KSb(VO<sub>4</sub>)<sub>2</sub> (R-3) by ML-DFT (r2SCAN) -> predicted rate of change of the minimum vertical gap with the natural logarithm of volume -0.60 eV
NbSeBr2 (C2) by ML-r2SCAN+rVV10 -> predicted rate of change of the minimum vertical gap with the natural logarithm of volume 0.54 eV
Na<sub>2</sub>NiO<sub>2</sub> (Immm) by ML-r2SCAN+U -> predicted rate of change of the minimum vertical gap with the natural logarithm of volume -1.71 eV
Rb<sub>2</sub>Pa<sub>3</sub>S<sub>7</sub>I<sub>9</sub> (P-42c) by ML-r2SCAN+rVV10 -> predicted rate of change of the minimum vertical gap with the natural logarithm of volume 0.17 eV
PtBr<sub>2</sub> (C2/m) by ML-r2SCAN+U+rVV10 -> predicted rate of change of the minimum vertical gap with the natural logarithm of volume 1.17 eV
Ba2AsMoO6 (I4/mmm) by ML-r2SCAN+U -> predicted rate of change of the minimum vertical gap with the natural logarithm of volume 2.34 eV
Ga<sub>3</sub>AsS<sub>3</sub> (Cm) by ML-r2SCAN+rVV10 -> predicted rate of change of the minimum vertical gap with the natural logarithm of volume -3.85 eV
CsBS<sub>3</sub>ClF<sub>9</sub> (P2<sub>1</sub>3) by ML-DFT (r2SCAN) -> predicted rate of change of the minimum vertical gap with the natural logarithm of volume -0.40 eV
C<sub>12</sub>H<sub>8</sub>Cl<sub>2</sub>CoN<sub>4</sub> (Fdd2) by ML-r2SCAN+rVV10 -> predicted rate of change of the minimum vertical gap with the natural logarithm of volume 0.64 eV
SrIn<sub>2</sub>Ti<sub>3</sub>O<sub>10</sub> (P2<sub>1</sub>/m) by ML-DFT (r2SCAN) -> predicted rate of change of the minimum vertical gap with the natural logarithm of volume -2.46 eV
CaAlSe<sub>2</sub> (Pm) by ML-r2SCAN+rVV10 -> predicted rate of change of the minimum vertical gap with the natural logarithm of volume 1.27 eV
YNF6 (Pm) by ML-r2SCAN+rVV10 -> predicted rate of change of the minimum vertical gap with the natural logarithm of volume 0.33 eV
Mg<sub>2</sub>P<sub>2</sub>O<sub>6</sub> (R-3) by ML-r2SCAN+rVV10 -> predicted rate of change of the minimum vertical gap with the natural logarithm of volume -5.07 eV
Sr<sub>2</sub>Ca<sub>2</sub>O<sub>2</sub>TeS (P3m1) by ML-DFT (r2SCAN) -> predicted rate of change of the minimum vertical gap with the natural logarithm of volume -0.24 eV
ordered Cd<sub>0.5</sub>Mg<sub>0.5</sub>S (P-4m2) by ML-DFT (r2SCAN) -> predicted rate of change of the minimum vertical gap with the natural logarithm of volume -3.47 eV
CsI<sub>4</sub> (P2<sub>1</sub>/c) by ML-r2SCAN+rVV10 -> predicted rate of change of the minimum vertical gap with the natural logarithm of volume 0.93 eV
CeAl2O4F (P4/mmm) by ML-DFT (r2SCAN) -> predicted rate of change of the minimum vertical gap with the natural logarithm of volume 1.63 eV
Rb<sub>5</sub>Mo<sub>4</sub>AsO<sub>16</sub> (P-1) by ML-DFT (r2SCAN) -> predicted rate of change of the minimum vertical gap with the natural logarithm of volume 0.76 eV
Ra<sub>2</sub>ScTaWO<sub>9</sub> (P1) by ML-DFT (r2SCAN) -> predicted rate of change of the minimum vertical gap with the natural logarithm of volume -0.71 eV
NaBa<sub>3</sub>RuO<sub>6</sub> (R-3c) by ML-DFT (r2SCAN) -> predicted rate of change of the minimum vertical gap with the natural logarithm of volume 0.52 eV
cubic spinel Li<sub>2</sub>ZnTi<sub>3</sub>O<sub>8</sub> by ML-DFT (r2SCAN) -> predicted rate of change of the minimum vertical gap with the natural logarithm of volume -0.58 eV
CoMg2F9 (C2) by ML-r2SCAN+U -> predicted rate of change of the minimum vertical gap with the natural logarithm of volume 0.04 eV
Sb<sub>3</sub>NS<sub>6</sub> (Pmc2<sub>1</sub>) by ML-r2SCAN+rVV10 -> predicted rate of change of the minimum vertical gap with the natural logarithm of volume 0.52 eV
triclinic Sr2CoWO6 (P-1) by ML-r2SCAN+U -> predicted rate of change of the minimum vertical gap with the natural logarithm of volume 3.49 eV